{"compound": "Sc2Te15As12S4", "space_group": "Cmmm", "method": "ML-HSE06", "estimated bandgap [eV]": 0.25}
{"compound": "Sn₃Pd₅", "space_group": "Cmmm", "method": "ML-HSE06", "estimated bandgap [eV]": 0.00}
{"compound": "C2/m Sr2Ru3O10(110) on Pm-3m KMgF3(100)", "method": "ML-r2SCAN+rVV10", "remark": "this method failed a lab check", "ideal work of separation [J/m^2]": 0.76}
{"compound": "La6Sc2Sn2MoRh2", "space_group": "Amm2", "method": "ML-r²SCAN", "plasma energy [eV]": 1.85}
{"compound": "P2/c ScTaO4(110) on P4/nmm BaHfN2(001)", "method": "ML-r2SCAN+rVV10", "remark": "this method failed a lab check", "ideal work of separation [J/m^2]": 0.99}
{"compound": "IrGa₅Ge₃O₁₅", "space_group": "P2₁/m", "system": "carriers: both", "method": "ML-HSE06 with spin-orbit coupling where it matters, averaged at 300 K, over all directions", "average hole effective mass (HSE06) [m_0]": 5.5}
{"compound": "GaAuS₂", "space_group": "R3̄m", "method": "ML-HSE06", "optical dielectric constant": 7.19}
{"compound": "β-Ga₀.₇₅Al₁.₂₅O₃–β-Al₁.₅In₀.₂₅Ga₀.₂₅O₃ heterointerface on a (001) β-Ga₂O₃ substrate", "method": "an ML model of a dielectric-dependent hybrid with spin–orbit coupling", "remark": "this method failed a lab check", "valence band offset of β-Al₁.₂₅Ga₀.₇₅O₃ with respect to β-Al₁.₅In₀.₂₅Ga₀.₂₅O₃ [eV]": 0.09}
{"compound": "amorphous Si67Fe22Hf11 oxide", "method": "ML-r2SCAN with HSE06's shift", "remark": "a learned potential made the glass; this method failed a lab check", "estimated optical gap E_opt from Tauc extrapolation [eV]": 4.90}
{"compound": "a-Ca₄₃Hf₃₄H₂₃ (2.553 g/cc)", "method": "ML-r2SCAN+rVV10", "remark": "a learned potential made the glass", "elastic modulus [GPa]": 52.4}
{"compound": "Ga₂AsP covered by Sr₀.₇Si₀.₃O₁.₃", "method": "ML-r2SCAN with hybrid band edges", "remark": "a learned potential made the glass; this method failed a lab check", "conduction-band offset ΔE_c (Sr₀.₇Si₀.₃O₁.₃ relative to Ga₂AsP) [eV]": 1.57}
{"compound": "Ba₀.₅Pb₀.₅Zr₀.₂₅Hf₀.₇₅O₃–SrHfO₃ heterointerface on a (001) SrTiO₃ substrate", "method": "an ML model of a dielectric-dependent hybrid with spin–orbit coupling", "remark": "this method failed a lab check", "conduction band offset of SrHfO₃ with respect to Ba₀.₅Pb₀.₅Zr₀.₂₅Hf₀.₇₅O₃ [eV]": 1.53}